A fitted model's guesses for materials that may not exist.

Compound; Space group; Method; Remark; Result
MgHgInTe3; Cm; ML-GW (G0W0 from HSE06); -; predicted band gap 1.45 eV
CuI2 homobilayer; -; ML-r²SCAN+rVV10; this method failed a lab check; work of separation 0.241 J/m²